Neural-network predictions (not first-principles results):

[ML-r2SCAN+rVV10] Ti (0001) on an anatase-type TiO2 (101) substrate (remark: this method failed a lab check): interfacial work of separation = 2.99 J m-2
[ML-r2SCAN+rVV10] CuPd (110) on a CaWO4 (001) substrate (remark: this method failed a lab check): interfacial work of separation = 0.68 J m-2
[ML-r2SCAN+rVV10] Ru(0001) on YSi(010) (CrB structure) (remark: this method failed a lab check): interfacial work of separation = 3.14 J m-2
[ML-r2SCAN+rVV10] Al(111) on PtCoO2(11−20) (delafossite structure) (remark: this method failed a lab check): interfacial work of separation = 3.10 J m-2